Crystal & Symmetry & Case & Theory & Remark & Result \\
\hline
In0.1875Al0.8125Sb/In0.8125Al0.1875As on InP(001) & - & - & ML-HSE06 + spin-orbit coupling & this method failed a lab check & valence band lineup (In0.1875Al0.8125Sb measured from In0.8125Al0.1875As) 0.63 eV \\
LaSm3 & P63/mmc & (30-31) surface & ML-r²SCAN & - & surface energy σ 0.88 J m-2 \\
In14Nb26Se16Te44 glass & - & - & ML-r2SCAN with HSE06's shift & a learned potential made the glass; this method failed a lab check & estimated band gap energy by the Tauc method 1.18 eV \\
strontium titanium technetium oxide (Sr8Ti5Tc3O24) & Pmmm & - & ML-r2SCAN+U & - & modulus of rigidity (G) 111 GPa \\
Zn32O15Se16Te & I-4 & (100) surface & ML-r²SCAN & - & surface energy σ 0.68 J m-2 \\
RbYMo2O8 & P4/nnc & - & ML-r²SCAN & without LO-TO splitting & highest-frequency Γ mode without LO–TO splitting 953 cm⁻¹ \\
Ca3GaPSe3 & Pmc21 & (100)-oriented surface & ML-r²SCAN & - & valence band maximum below the vacuum level 4.56 eV \\
In2NSSe & P21/c & - & ML-r2SCAN+rVV10 & - & m_h* 1.22 m_0 \\
carbon monoxide (CO) & C2/c & - & ML-r2SCAN+U and HSE06 & - & high-frequency dielectric constant 2.68 \\
amorphous Sn0.6B0.4O1.8 on 4H-SiC & - & - & ML-r2SCAN with hybrid band edges & a learned potential made the glass; this method failed a lab check & conduction band lineup (Sn0.6B0.4O1.8 measured from 4H-SiC) -1.13 eV \\
C2GeLu6Se3 & C2/m & - & ML-r²SCAN & - & estimated band-gap energy 0.00 eV \\
Y0.62La0.38O1.5 glass & - & - & ML-r2SCAN with HSE06's shift & a learned potential made the glass; this method failed a lab check & estimated band gap energy by the Tauc method 5.10 eV \\
Bi4GeS7 & Cm & S on Ge's site & ML-HSE06 & further charges may be stable & ε(+1/0) − E_v 0.48 eV \\
AgNbO3/NaTa0.5Nb0.5O3, (001) orientation, at the in-plane lattice constant of NdScO3 & - & - & an ML model of a dielectric-dependent hybrid + spin-orbit coupling & this method failed a lab check & conduction band lineup (NaTa0.5Nb0.5O3 measured from AgNbO3) 0.49 eV \\
barium zirconate (BaZrO3) & R-3c & Sc_Ba & ML-r2SCAN with HSE06 band edges & further charges may be stable & ε(+1/0) − E_v 4.47 eV \\
BaWO4(101) covered by Co(0001) & - & - & ML-r2SCAN+rVV10 with HSE06 band edges & - & Φ_Bn 2.47 eV \\
RbF(100) (Fm-3m) covered by B6As(10-11) (R-3m) & - & - & ML-r2SCAN+rVV10 & this method failed a lab check & work of separation (WoS) 0.19 J m-2 \\
SrNiSn4 & P-6m2 & (0001) surface & ML-RPBE & - & E_ad of N using RPBE 0.93 eV \\
silver ferrite (AgFeO2) & R-3m & (11-20)-oriented surface & ML-r2SCAN+U & - & valence band maximum below the vacuum level 5.30 eV \\
BaNi4Bi12 intermetallic & Im-3 & (110)-oriented surface & ML-r2SCAN+rVV10 & - & surface energy σ 0.63 J m-2 \\
vanadium(II) fluoride (VF2) & Pmn21 & - & ML-r2SCAN+U+rVV10 and HSE06 & - & ε(0) 4.53 \\
As2B2O7Ra & R32 & - & ML-r²SCAN & - & m_h* 2.44 m_0 \\
beta-cobalt & - & antimony dissolved at low concentration & ML-r²SCAN & - & heat of solution with respect to the pure elemental solute 0.63 eV \\
NbAgGa intermetallic & P4/nmm & - & ML-r²SCAN & - & Drude plasma frequency 4.59 eV \\